Formula; Space group; Method; ε(0)
Ca5Y2O8; Immm; ML-DFT-PBEsol; 16.3
Na2UMnRh2S7; C2/m, No. 12; ML-DFT (r2SCAN); 18.5
PdHfF6; R-3, No. 148; ML-DFT (r2SCAN); 5.90
Sr2SiGeN4; Pmc21, No. 26; ML-DFT (r2SCAN); 14.0
Sc2MoO6; Amm2, No. 38; ML-DFT (r2SCAN); 35.9
Y2CdMnO6; P21/c, No. 14; ML-r²SCAN+U, with HSE06's ε∞; 19.7
Sn2TeS2; Cc, No. 9; ML-r²SCAN and r²SCAN+rVV10; 18.4
Cs2Se; P42/mnm, No. 136; ML-r²SCAN and r²SCAN+rVV10; 7.3
CaMg2P2; P-3m1, No. 164; ML-DFT (r2SCAN); 13.4
Ce2Mo3SO16; P-3m1; ML-r²SCANh; 12.6
SrCa4Te5; I4/mmm, No. 139; ML-r²SCAN and r²SCAN+rVV10; 11.1
K2Gd4MgHf2O12; C2/c; ML-DFT (r2SCAN); 16.4
Ca(SGeN)2; C2/c; ML-DFT (r2SCAN); 13.3
Pb4Zr3PoO12; Pm; ML-hybrid DFT (HSE06); 61.0
Y6Al2SiS14; P3, No. 143; ML-DFT (r2SCAN); 16.5
Sr5(BO3)3Br; P4/mmm; ML-DFT (r2SCAN); 10.5
BaRuTeO6; P312; ML-DFT (r2SCAN); 11.5
Mg8TiBe8Sn15P32; P-4, No. 81; ML-DFT (r2SCAN); 11.9
MgTe(CN)6; P3c1, No. 158; ML-r²SCAN and HSE06; 3.99
Hf3SnO8; I-42m; ML-DFT (r2SCAN); 56.5
In3AlSb4; P-43m, No. 215; ML-HSEsol; 14.2
CdSiSb2; I-42d; ML-HSEsol; 15.0
YLuO3; Pnma, No. 62; ML-DFT (r2SCAN); 31.7
AgPt(SeO4)2; C2/m, No. 12; ML-r²SCAN and HSE06; 8.6
AgInGeO4; Pmc21; ML-DFT (r2SCAN); 10.9
BaSbNbO6; P-1, No. 2; ML-r²SCANh; 13.2
MgScCrS4; Imma, No. 74; ML-r²SCAN and PBEsol+U; 12.8
Sr6FeN5; P63/mcm, No. 193; ML-r²SCAN and HSE06; 15.2
Sr2VO4Br; P21/c, No. 14; ML-DFT (r2SCAN); 8.9
SiB3C2O9F3; P-1, No. 2; ML-DFT (r2SCAN); 3.62
Na5Li3Cl8; R-3m, No. 166; ML-DFT (r2SCAN); 8.8
Cs2PdI2Br4; I4/mmm, No. 139; ML-r²SCAN and r²SCAN+rVV10; 20.2